Machine-learning estimates, not calculations

diamond cubic Si (space group Fd-3m), complex formed by the F interstitial and a substitutional Ag impurity / ML-estimated HSE06 / binding energy of the complex (positive = bound) for Ag_Si^0 + F_i^1- → (Ag_Si-F_i)^1- 1.09 eV